Estimated by a model fitted to DFT

At the ML-estimated r2SCAN+rVV10 level, vanadium(110) in contact with strontium orthotitanate (001) (K2NiF4 type) (remark: this method failed a lab check: a work of adhesion's change between two substrates) shows a work of separation W_sep of 1.59 J/m².